Surrogate-model predictions

| crystal | space group | system | method | remark | result |
|---|---|---|---|---|---|
| monoclinic HZO | Pc, monoclinic | Be replacing Zr complexed with an interstitial N atom, ordered alloy | estimated HSE | shallow levels aren't counted | transition level above valence band (-1/-3) 3.29 eV |
| monoclinic ZrO2 | P21/c | Si on O's site next to a vacancy of O | surrogate HSE | shallow levels aren't counted | transition level above valence band (+8/+6) 1.6 eV |
| alpha-aluminum oxide | - | C replacing O complexed with Se replacing O | ML-estimated HSE | shallow levels aren't counted | transition level above valence band (+3/+2) 1.92 eV |